Surrogate-model predictions

Q: What does surrogate HSE06 give for the S_O substitutional defect paired with one Hf atom in place of a host Si atom at nearest-neighbour distance in α-quartz SiO2 [P3221] (remark: shallow levels aren't counted)?
A: The +4/+3 charge-state transition energy above the VBM is 0.21 eV.

Q: What does ML-r2SCAN give for Co(i) in the +2 charge state in wurtzite AlN?
A: The hopping barrier for long-range diffusion is 1.57 eV.

Q: What does surrogate HSE06 give for the +2 state of Mo interstitial in SnO2 (rutile)?
A: The long-range migration barrier is 1.29 eV.

Q: What does surrogate HSE06 give for B substituting for Hf in the first coordination shell of one F atom in an interstitial position in monoclinic HfO2?
A: The association energy for B_Hf(-1) + F_i(0) → B_Hf–F_i(-1) is 1.04 eV.